1. amorphous HfO2 with an In3Al metal gate: ML-r2SCAN (remark: a learned potential made the glass) work per unit area to separate the interface without relaxation 0.96 J m⁻²
2. C16H12ScN6S2 (P21/c, monoclinic): ML-r²SCAN+rVV10 E_form -0.07 eV per atom
3. TaW2Ni (P4/nmm), (112) surface: ML-r2SCAN E_vac − EF 4.59 eV
4. LaCoInO5 (P21/c, monoclinic): ML-r²SCAN+U compression modulus 124 GPa
5. CdTe0.25S0.75/In0.625Al0.375As0.4375P0.5625 interface grown on GaAs(001): ML-HSE06+SOC (remark: this method failed a lab check) CBM of the second layer relative to the first layer 0.72 eV
6. GdTi4Fe5 (P4/m), (201) surface: ML-r2SCAN surface formation energy 1.77 J m⁻²
7. Li3Y2LuBr12 (I41/a, tetragonal): ML-HSE06, on the structure from r²SCAN HSE06 electronic dielectric constant 3.28
8. BaO-terminated BaZrO3(001) (cubic perovskite type)/Mo(110) interface: ML-r²SCAN+rVV10 with HSE06 band edges Schottky barrier Φn 1.01 eV
9. SrPd2In2 (P21/m, monoclinic): ML-r2SCAN electrical resistivity at 300 K 26.2 micro-ohm cm
10. H-terminated diamond(001)–V interface: ML-r2SCAN interface energy per unit area 2.86 J m⁻²
11. YF3 (P63/m, hexagonal), N_F defect: ML-HSE06 (remark: further charges may be stable) (+/0) thermodynamic transition level above the valence band edge 3.27 eV
12. Mo8H10As4O5 (C2/c, monoclinic): ML-r²SCAN+rVV10 hole effective mass mh* 2.10 m_e
13. Al4In4Pd10Pt3 (Pmma, orthorhombic): ML-r²SCAN+rVV10 estimated electronic band gap 0.00 eV
14. Bi2GeSe4 (R-3m), Bi and Ge on each other's sites, charge: 0: ML-r²SCAN+rVV10 swap energy ΔE_swap for two nearby atoms 0.03 eV
15. La2ThS5 (Pnma), S migration by the interstitial mechanism, charge: 2, path: the easiest: ML-HSE06 on a learned potential's paths migration energy 0.54 eV
16. Si(001)–Pt2Ga3 interface: ML-r2SCAN interface energy per unit area 0.62 J m⁻²
17. SrGe6 (R-3m, rhombohedral), (0001) surface: ML-r²SCAN+rVV10 E_vac − EF 3.24 eV
18. BP(110)–TiIr interface: ML-r²SCAN with HSE06 band edges (remark: this method failed a lab check) Schottky barrier Φn 1.25 eV
19. monolayer SnS in contact with NbS2: ML-r²SCAN+rVV10 with HSE06 band edges (remark: this method failed a lab check) Schottky barrier Φn 1.88 eV
20. Ca3Au on amorphous ZrO2: ML-r2SCAN (remark: a learned potential made the glass) work per unit area to separate the interface without relaxation 3.06 J m⁻²
21. AcSrZrPMg6 (P4mm, tetragonal): ML-PBEsol compression modulus 40.7 GPa
22. MgPtP (Pnma, orthorhombic): ML-r2SCAN orientation-averaged linear expansion coefficient α(300 K) 14.4 10⁻⁶/K
23. BaY2Si5C7 (C2/m, monoclinic), (100) surface: ML-RPBE adsorption energy of OH calculated with the RPBE functional -1.42 eV
24. Cd0.5625Zn0.4375Se/Hg0.5Zn0.3125Cd0.0625Mg0.125S interface grown on ZnSe0.5Te0.5(001): ML-HSE06+SOC (remark: this method failed a lab check) VBM of the first layer relative to the second layer 0.22 eV
25. Th2Rh12Sb7 (P-3, trigonal), (2-10) surface: ML-r2SCAN E_vac − EF 4.28 eV
26. Hf3NbSi4Pt4 (P1, triclinic): ML-r2SCAN estimated electronic band gap 0.00 eV
27. Bi4Co6O19 (R3, rhombohedral): ML-r²SCAN+U estimated electronic band gap 0.31 eV
28. Bi (R-3m), dilute Cu solute: ML-r²SCAN+rVV10 enthalpy of dissolution of the solute from its elemental form 1.65 eV
29. Cd2P2O7 (P-1, triclinic): ML-r2SCAN (remark: without LO-TO splitting) highest phonon wavenumber at q = 0 (without LO–TO splitting) 1166 cm^-1
30. Ca3Zn13B2 (P6/mmm, hexagonal): ML-r²SCAN+rVV10 E_form -0.19 eV per atom
31. amorphous Ti0.7Ta0.3O1.56N0.39 in contact with GaSb: ML-r²SCAN with hybrid band edges (remark: a learned potential made the glass; this method failed a lab check) conduction-band offset ΔEc (insulator relative to the semiconductor) 0.66 eV
32. Sc3AlSb4 (P-43m, cubic): ML-HSEsol ε_inf 9.8